Ni3Pt2 [#65] | ML-r2SCAN | predicted energy band gap 0.00 eV
Au3Ga2Mn6 [#2] | ML-r2SCAN | predicted energy band gap 0.00 eV